# Machine-learning estimates (not simulated directly)

Task: estimate the ML-r2SCAN meta-GGA result for a (310)-oriented Ge2PdZr2 surface [P4/mbm].
Answer: work function φ 4.10 eV

Task: estimate the ML-r2SCAN meta-GGA result for a (101)-oriented Ni9ZnZr2 surface [P4/mnc].
Answer: work function φ 4.31 eV

Q: What does ML-r2SCAN meta-GGA give for a (101)-oriented Lu3TlY4 surface [I4/mmm]?
A: The work function φ is 3.15 eV.

Q: What does ML-r2SCAN meta-GGA give for a (20-1)-oriented C3Nb2V2 surface [C2/m]?
A: The work function φ is 3.79 eV.

Q: What does ML-r2SCAN meta-GGA give for a (131)-oriented La2Y5 surface [C2/m]?
A: The work function φ is 3.19 eV.

Task: estimate the ML-DFT-LDA result for a (11-20)-oriented Sc2Zr surface [P6/mmm].
Answer: work function φ 4.00 eV

Task: estimate the ML-r2SCAN meta-GGA result for a (111)-oriented LaP surface [Fm-3m].
Answer: work function φ 1.91 eV

Task: estimate the ML-r2SCAN meta-GGA result for a (01-12)-oriented Al4Mn3Ni4Sr2Zn3 surface [R-3m].
Answer: work function φ 3.51 eV